Crystal  Symmetry  Method  Surface energy γ [J/m²]
orthorhombic CsGaSeBr₂ (101) surface  Immm, #71  ML-r2SCAN  0.10
rhombohedral Hf-Nb compound Hf₅Nb₃ (10-14) surface  R-3m, #166  ML-r2SCAN  1.93
orthorhombic ordered GeSe₀.₅S₁.₅ (121) surface  P222₁, #17  ML-r²SCAN+rVV10  0.54
hexagonal Ca-Ni-Bi compound Ca₆NiBi₂ (11-21) surface  P-62m, #189  ML-r²SCAN+rVV10  0.69